Machine-learning estimates for real and hypothetical materials (not simulated directly)

When La8Si3Sn3Te6S3 (P-6m2) is calculated with ML-r2SCAN+rVV10, the lowest bulk plasmon energy is 14.3 eV.